A fitted model's guesses for known or invented materials (not simulated directly):

Within ML-r2SCAN+rVV10, Ga₂O₅ (space group I4/m, no. 87) is found to have an isotope-pure κph at T = 300 K, averaged over directions (BTE, r2SCAN) of 8.2 W m⁻¹ K⁻¹.